Machine-learning estimates, not calculations

- Fddd Sc<sub>2</sub>Se<sub>3</sub>(001) deposited on Fm-3m Na<sub>2</sub>O(110): surrogate r2SCAN+rVV10 work of separation 1.64 J/m²
- I4/mcm Cr<sub>5</sub>B<sub>3</sub>(001) deposited on Fm-3m ScSe(100): surrogate r2SCAN+rVV10 work of separation 2.9 J/m²
- Im-3m Li(111) deposited on P6/mmm MgB<sub>2</sub>(0001): surrogate r2SCAN+rVV10 work of separation 4.01 J/m²
- Pbca ZnSb(100) on P-43m Cu3VSe4(100): surrogate r2SCAN+rVV10 work of separation 0.56 J/m²
- Pmmn CuTe(001) deposited on Pm-3m TaIr<sub>3</sub>(111): surrogate r2SCAN+rVV10 work of separation 1.63 J/m²
- Pm-3m VRh<sub>3</sub>(100) deposited on R-3m Bi<sub>3</sub>Se<sub>4</sub>(0001): surrogate r2SCAN+rVV10 work of separation 2.89 J/m²
- Im-3m Na(110) deposited on Pm-3m YMg(110): surrogate r2SCAN+rVV10 work of separation 0.83 J/m²
- P-4m2 CdZnTe2(112) [zincblende (110)] on Fd-3m ZnRh2O4(110): surrogate r2SCAN+rVV10 work of separation 1.58 J/m²
- Pm-3m BaSnO<sub>3</sub>(110) deposited on I4/mmm SnF<sub>4</sub>(001): surrogate r2SCAN+rVV10 work of separation 0.59 J/m²
- R-3m B<sub>6</sub>O(0001) deposited on Fm-3m Li<sub>2</sub>Te(111): surrogate r2SCAN+rVV10 work of separation 0.73 J/m²
- Pm-3m FeCo(110) deposited on P4/nmm ZrS(001): surrogate r2SCAN+rVV10 work of separation 1.96 J/m²
- Pm-3m Sc3InN(100) on Fm-3m BaF2(111): surrogate r2SCAN+rVV10 (remark: this method failed a lab check: work of separation) work of separation 0.91 J/m²
- F-43m InSb(110) deposited on R-3m RbSmS<sub>2</sub>(10-14): surrogate r2SCAN+rVV10 work of separation 0.4 J/m²
- Ir(111) on PtSi(111) (MnP structure): surrogate r2SCAN+rVV10 (remark: this method has passed no lab check, and failed one on pairs that react) work of separation 3.63 J/m²
- Fm-3m LaH<sub>2</sub>(111) deposited on Fm-3m SrF<sub>2</sub>(111): surrogate r2SCAN+rVV10 (remark: this method failed a lab check: work of separation) work of separation 0.98 J/m²
- interface between Y(0001) and YSi(111): surrogate r2SCAN+rVV10 (remark: this method has passed no lab check, and failed one on pairs that react) work of separation 2.09 J/m²
- Cmcm NbB(111) on Cmc21 Gd3GaO6(110): surrogate r2SCAN+rVV10 (remark: this method failed a lab check: work of separation) work of separation 1.7 J/m²
- Fm-3m TbTe(100) deposited on F-43m BAs(100): surrogate r2SCAN+rVV10 (remark: this method failed a lab check: work of separation) work of separation 1.28 J/m²
- P-31m Ta<sub>2</sub>N(0001) deposited on P4<sub>2</sub>/mnm RuO<sub>2</sub>(101): surrogate r2SCAN+rVV10 work of separation 5.78 J/m²
- Pm-3m LaCd(100) on Fm-3m MgO(100): surrogate r2SCAN+rVV10 (remark: this method failed a lab check: work of separation) work of separation 0.51 J/m²
- P63/mmc Sr(10-11) on R-3m RbHoO2(10-14): surrogate r2SCAN+rVV10 (remark: this method failed a lab check: work of separation) work of separation 0.79 J/m²
- P-3m1 SrZn<sub>2</sub>P<sub>2</sub>(0001) deposited on R-3m B(01-12): surrogate r2SCAN+rVV10 work of separation 2.12 J/m²
- interface between Ta(110) and MoB(112): surrogate r2SCAN+rVV10 (remark: this method has passed no lab check, and failed one on pairs that react) work of separation 5.08 J/m²
- P-43m Cu<sub>3</sub>NbSe<sub>4</sub>(100) deposited on Fm-3m AgBr(100): surrogate r2SCAN+rVV10 work of separation 0.78 J/m²
- P6/mmm YSi<sub>2</sub>(10-11) deposited on P2<sub>1</sub>2<sub>1</sub>2<sub>1</sub> GeF<sub>2</sub>(100): surrogate r2SCAN+rVV10 (remark: this method failed a lab check: work of separation) work of separation 0.53 J/m²
- R-3m MoB<sub>2</sub>(10-14) deposited on Fd-3m LuIr<sub>2</sub>(100): surrogate r2SCAN+rVV10 work of separation 3.55 J/m²
- I4<sub>1</sub>/amd Sn(101) deposited on I4<sub>1</sub>/amd TbPO<sub>4</sub>(100): surrogate r2SCAN+rVV10 (remark: this method failed a lab check: work of separation) work of separation 0.46 J/m²
- Pm-3n W(100) deposited on R-3m GeSb<sub>2</sub>Te<sub>4</sub>(0001): surrogate r2SCAN+rVV10 (remark: this method failed a lab check: work of separation) work of separation 2.45 J/m²
- P63mc MoN(10-11) on Pnma BaCu2Se2(100): surrogate r2SCAN+rVV10 (remark: this method failed a lab check: work of separation) work of separation 2.25 J/m²
- Pnma YF<sub>3</sub>(010) deposited on Fm-3m Li<sub>3</sub>Sb(100): surrogate r2SCAN+rVV10 work of separation 0.56 J/m²
- I4<sub>1</sub>md NbP(001) deposited on Pm-3m ZrRh<sub>3</sub>(111): surrogate r2SCAN+rVV10 work of separation 4.68 J/m²
- C2 Ni5Ge3(100) on Fm-3m ThP(100): surrogate r2SCAN+rVV10 work of separation 2.63 J/m²